Calculated results with some random noise added

Task: estimate the approximate HSE06 result for Nb_Hf-Sc_Hf in monoclinic HfO2 in #14.
Answer: binding energy (positive if they attract) (Nb_Hf(+1) + Sc_Hf(0) → Nb_Hf–Sc_Hf(+1)) 0.39 eV